Estimated by a model fitted to DFT

Crystal & Space group & Case & Theory & Pair binding energy ((Ti_{Si}-Zr_{Si})^{2-} from Ti_{Si}^{-} + Zr_{Si}^{-}, energy cost of separating the pair) [eV] \\
\hline
β-Si3N4 & P63/m & Ti on Si's site next to Zr on Si's site & estimated HSE06 & -0.01 \\